Formula; Space group; Theory; Result
Nb₂Au; C2/m; ML-r²SCAN; transverse sound speed 2.06 km/s
CsInSiO₄; R3̄; ML-r²SCAN shifted to the HSE06 gap; estimated onset above band gap 0.563 eV